# Predictions of a model fitted to DFT

[ML-r2SCAN] Mg0.67Y0.33OxNy glass (N/(N+O) = 0.27) (remark: a learned potential made the glass): formation energy = -2.39 eV/atom
[ML-r2SCAN] Al5IrZr in Ibca: plasma frequency = 4.06 eV
[ML-HSE06] MgBa4Si2N6 in Fddd, neodymium at the barium position (NdBa) (remark: further charges may be stable; 4f levels left out): transition level above valence band (+1/0) = 2.52 eV
[ML-r2SCAN] MgIn2GaCu4Sn6 in R3m: estimated band gap = 0.00 eV
[ML-HSE06] Bi6MoO9Cl6 in Pc, F on O's site (remark: further charges may be stable): transition level above valence band (+1/0) = 2.17 eV
[ML-r2SCAN+rVV10 with HSE06 band edges] Fm-3m PtSn2(111) on I4/mmm Dy2O2Te(101) (remark: this method failed a lab check; 4f levels left out): electron barrier = 0.96 eV
[ML-r2SCAN+rVV10 with HSE06 band edges] Ir(111) on SiC(110) (zinc blende structure): electron barrier = 0.90 eV
[ML-r2SCAN+rVV10] ordered Ga2Se2.5S0.5 in Imm2: estimated band gap = 1.27 eV
[ML-HSE06] NbAsSe in R3: estimated band gap = 0.06 eV
[ML-r2SCAN with HSE06 band edges] CrSi on Ge(111) (remark: this method failed a lab check): electron barrier = 0.60 eV
[ML-r2SCAN] Ag with Na in solid solution (600 K): free energy of segregation to grain boundaries = -0.25 eV
[ML-r2SCAN+rVV10] La6SbP2S3 in C2/m: plasma frequency = 3.36 eV
[ML-r2SCAN+rVV10] ordered LiTa0.5Nb0.5S2 in P-6m2: mean lattice thermal conductivity with one isotope of each element at 300 K by the Boltzmann equation in r2SCAN = 14.0 W/(m K)
[ML-r2SCAN+rVV10 with HSE06 band edges] Nb2CS2 contact to monolayer PtS2 (remark: this method failed a lab check): electron barrier = 1.42 eV
[an ML model of a dielectric-dependent hybrid + SOC] KNbO3/PbTiO3 interface, pseudomorphic on AgTa0.25Sb0.75O3(001) (remark: this method failed a lab check): electron barrier from the first layer into the second = 0.58 eV
[ML-r2SCAN] MnLaAs in Pnma, pair of Mn_La and La_Mn antisite defects, charge: 0: energy to exchange two nearby atoms = 2.90 eV